* Ag (P63/mmc, hexagonal), dilute limit of V doping: ML-DFT-r2SCAN solution enthalpy referenced to the pure solute element 1.08 eV
* GeSe monolayer/Cd(10-10): ML-r2SCAN+rVV10 unrelaxed W_sep 0.55 J m-2